GdKS4Si in P2_1 / ML-r²SCAN+rVV10 and HSE06 / highest transverse thin-film piezoelectric coefficient e_31,f 0.19 C m⁻²
La6YIn in P4/mmm / ML-r²SCAN / electronic DOS g(E_F) 1.2 per eV per atom
Cl10Na2PuTi2 in C2 / ML-r²SCAN+U+rVV10 shifted to the HSE06 gap / direct-transition absorption onset at α = 1 × 10⁴ cm⁻¹ 1.6 eV
BiGe6Sc3Se12 in C2/m / ML-r²SCAN+rVV10 / electron effective mass along [001] 0.6 m₀
C4H7BF2Ga2O2 in P2_1/c / ML-r²SCAN + spin-orbit coupling / conduction band spin splitting parameter α_c 0.000 eV Å
La2Rh2Ru in Cmce / ML-r²SCAN / imaginary dielectric function ε_2 (interband only) at 1.5 eV 33
RhRuSe4Sr2 in R3 / ML-r²SCAN / 33 component of the elastic stiffness tensor in Voigt notation 90 GPa
FeZnZr6 in I4/mmm / ML-r²SCAN / ρ·λ 19 ×10⁻¹⁶ Ω m²
B2LaLi2N3Ni2 in I4/mmm / ML-r²SCAN / speed of longitudinal sound waves 6.9 km/s
Ga4MgMnS8 in P-4 / ML-r²SCAN+rVV10 shifted to the HSE06 gap / direct-transition absorption onset at α = 1 × 10⁴ cm⁻¹ 3.8 eV
As2Li2O7Pd in Imma, 300 K / ML-r²SCAN / median τ of heat-carrying phonons 12 ps
Ag4Mg3PtSn3 in Amm2 / ML-r²SCAN / solar energy absorption of an opaque layer 29 %
Cs15Hf3Ni2O17Si in P2_1/c / ML-r²SCAN+U / maximum on-site magnetic moment 1.2 μ_B
Ag6AlAu2 in C2/m / ML-r²SCAN / imaginary dielectric function ε_2 (interband only) at 0.75 eV 53
Bi2In4Pd9Pt9 in Immm / ML-r²SCAN / imaginary dielectric function ε_2 (interband only) at 1 eV 49
Pd2Au5In4 in P2/m / ML-r²SCAN / electronic density of states N(E_F) with SO coupling 0.29 per eV per atom